Predictions of a model fitted to DFT for possibly hypothetical materials (not first-principles results)

interface of germanium with ZnxMg1−xS (x = 0.9375), coherently strained to (110)-oriented GaAs | ML-HSE06 with spin–orbit coupling (remark: this method failed a lab check) | conduction band offset Ec(Zn0.9375Mg0.0625S) − Ec(Ge): 0.01 eV
monoclinic Th5Te2H6Se3F4 [Pc] | ML-r²SCAN+rVV10 (remark: without LO-TO splitting) | highest Γ-point phonon frequency: 1204 cm-1
monoclinic Cd4RbK7Sb8 [C2/m] | ML-r²SCAN+rVV10 | ΔHf: -0.53 eV atom⁻¹
MgAl2CdB2Te4S4 [I-4] | ML-DFT (r2SCAN) (remark: without LO-TO splitting) | highest Γ-point phonon frequency: 614 cm-1